SrLuAgTe3 (C2), neutral tellurium vacancy, Te-rich chemical potentials by ML-r2SCAN+rVV10 => E_form 2.57 eV
GaSb0.8125As0.1875/Al0.5Ga0.5As0.3125Sb0.6875 heterojunction (substrate: InP(001)) by ML-HSE06 with spin–orbit coupling (remark: this method failed a lab check) => VBO (GaAs0.1875Sb0.8125 relative to Al0.5Ga0.5As0.3125Sb0.6875) 0.33 eV
Y2Ir2Zn15 (R-3m) by ML-r2SCAN => intraband plasma frequency 3.42 eV
La4RhTe3 (100) surface (I4132) by ML-r2SCAN => vacuum work function 3.08 eV
BiGaSeO6 (11-20) surface (P312), from the bulk band edges by ML-r2SCAN => VBM depth below vacuum 6.83 eV
a-SiAlYON (25.3 at.% Si, 6 at.% Al, 6 at.% Y, 51.5 at.% O and 11.3 at.% N) by ML-HSE06 (remark: a learned potential made the glass) => predicted bandgap with tail states 4.84 eV
SrSn0.75Zr0.25O3/Ba0.5Ca0.5Hf0.75Ge0.25O3 heterojunction (substrate: KTaO3(001)) by an ML model of a dielectric-dependent hybrid with spin–orbit coupling (remark: this method failed a lab check) => VBO (SrZr0.25Sn0.75O3 relative to Ba0.5Ca0.5Hf0.75Ge0.25O3) -0.26 eV
Nb14FePdRh7Au15 (P4/mmm), Au–Nb antisite pair, charge: 0 by ML-r2SCAN => close anti-site pair energy 0.40 eV